Machine-learning estimates, not calculations

Within ML-predicted r2SCAN+rVV10, the I4/mmm TaNi2(001)/I-42d AgInS2(101) interface (remark: this method failed a lab check: work of separation) is found to have an interface separation energy of 2.3 J m-2.

Within ML-predicted r2SCAN+rVV10, P63/mmc Ru(0001) on R-3c NaNO3(0001) (remark: this method failed a lab check: work of separation) is found to have an interface separation energy of 0.8 J m-2.

Within ML-predicted r2SCAN+rVV10, the Im-3m Ta(110)/Fd-3m ZnAl2S4(110) interface (remark: this method failed a lab check: work of separation) is found to have an interface separation energy of 2.2 J m-2.

C2/c YNbO4(010) on Pna21 BiInO3(110) was studied in ML-predicted r2SCAN+rVV10, where its interface separation energy equals 0.6 J m-2.

the Pm-3m VIr3(111)/I4/mmm Pa(110) interface was studied in ML-predicted r2SCAN+rVV10, where its interface separation energy equals 5.2 J m-2.

Within ML-predicted r2SCAN+rVV10, the Pca21 ZrO2(100)/Fd-3m Y2Ti2O7(100) interface is found to have an interface separation energy of 1.7 J m-2.

the Pnma LaScO3(100)/F-43m GaP(100) interface was studied in ML-predicted r2SCAN+rVV10, where its interface separation energy equals 1 J m-2.

Within ML-predicted r2SCAN+rVV10, the Pm-3m HoHg(111)/R-3m RbLaS2(10-14) interface (remark: this method failed a lab check: work of separation) is found to have an interface separation energy of 1.1 J m-2.